Approximate values: calculated results with some random noise added.

The approximate PBE0 value of the binding energy (positive if they attract) (Nb_Hf(+1) + v_O(+1) → Nb_Hf–v_O(+2)) for the (Nb_Hf–Vac_O) defect complex in monoclinic HfO₂ is about -0.12 eV.
Approximate HSE06 binding energy (positive if they attract) (v_Mo(-2) + v_S(-1) → v_Mo–v_S(-3)) for the (Vac_Mo–Vac_S) defect complex in molybdenite (MoS₂) (No. 194) (remark: v_Mo–v_S(-3) may not be converged): about 1.55 eV.
The table lists the approximate r²SCAN binding energy (positive if they attract) (v_Si(-4) + O_i(-2) → v_Si–O_i(-6)) for the (Vac_Si–Oᵢ) defect complex in β-Si₃N₄ (remark: the host may rearrange around v_Si–O_i(-6); v_Si–O_i(-6) may not be converged; v_Si–O_i can rearrange into a lower defect; v_Si(-4) may not be converged; v_Si can rearrange into a lower defect; the host may rearrange around O_i(-2)) as -1.7 eV.
Approximate r²SCAN predicts the binding energy (positive if they attract) (F_O(+1) + v_O(+2) → F_O–v_O(+3)) for F on O's site next to a vacancy of O in cubic Y2O3 (Ia-3) to be -0.55 eV.
The table lists the approximate HSE06 binding energy (positive if they attract) (Fermi level at the host's own trapped hole's level) for the (F_O–N_O) defect complex in HfZrO₄ (No. 7, ordered mixed crystal) (remark: the host may rearrange around F_O–N_O(+6); F_O–N_O(+6) may not be converged; the host may rearrange around N_O(+7); N_O(+7) may not be converged) as -0.61 eV.
Method: approximate HSE06; property: binding energy (positive if they attract) (Fermi level at mid-gap); structure: Li on Zn's site next to N on O's site in wurtzite ZnO (P63mc) (remark: Li_Zn probably holds its hole too weakly here); value: 0.5 eV.
